Within ML-r2SCAN meta-GGA, the neutral point defect Va_Al in Li8Mg4ScAlSi2 (P-4m2) (at the Al-rich extreme) is found to have an E_form of 1.48 eV.

The neutral point defect Va_Mn in Mn3Hg4 (Immm) (at the Mn-rich extreme) was studied in ML-r2SCAN meta-GGA, where its E_form equals 0.40 eV.

Within ML-r2SCAN meta-GGA, the neutral point defect Va_Sn in SnHf7O16 (P1) (at the Sn-rich extreme) is found to have an E_form of 10.24 eV.

Within ML-r2SCAN meta-GGA, the neutral point defect Va_Sc in ScFe6Si4 (R-3m) (at the Sc-rich extreme) is found to have an E_form of 3.26 eV.

A neutral O vacancy in LaO2 (I4/mmm) (O-rich) was studied in ML-r2SCAN meta-GGA, where its E_form equals 0.25 eV.

Within ML-r2SCAN meta-GGA, a neutral Ba vacancy in BaIn2Ge6As2 (P-3m1) (Ba-rich) is found to have an E_form of 3.80 eV.

The neutral point defect Va_O in Ra4SeInO8 (R-3m) (at the O-rich extreme) was studied in ML-r2SCAN meta-GGA, where its E_form equals 1.52 eV.

Within ML-r2SCAN+rVV10, the neutral point defect Va_Te in Ba9SbTe6As (Cc) (at the Te-rich extreme) is found to have an E_form of 4.58 eV.

Within ML-r2SCAN meta-GGA, the neutral point defect Va_Hf in Hf3Ni2Sn3 (Cmcm) (at the Hf-rich extreme) is found to have an E_form of 2.06 eV.

The neutral point defect Va_Hf in Hf2FeAs2 (P63/mmc) (at the Hf-rich extreme) was studied in ML-r2SCAN+rVV10, where its E_form equals 2.19 eV.

The neutral point defect Va_Y in YNiAg (P-62m) (at the Y-rich extreme) was studied in ML-r2SCAN meta-GGA, where its E_form equals 3.22 eV.

Within ML-r2SCAN meta-GGA, the neutral point defect Va_Co in W2CoNi3 (P21/m) (at the Co-rich extreme) is found to have an E_form of 2.01 eV.

The neutral point defect Va_O in Y6TeO12 (R-3) (at the O-rich extreme) was studied in ML-r2SCAN meta-GGA, where its E_form equals 3.54 eV.

Within ML-r2SCAN meta-GGA, a neutral N vacancy in MgBe2N2 (R-3m) (N-rich) is found to have an E_form of 6.01 eV.

Within ML-r2SCAN meta-GGA, the neutral point defect Va_In in La2Mg5In3Pd2 (P-62m) (at the In-rich extreme) is found to have an E_form of 1.66 eV.

Within ML-r2SCAN meta-GGA, the neutral point defect Va_Co in ZnCo3 (Fm-3m) (at the Co-rich extreme) is found to have an E_form of 0.99 eV.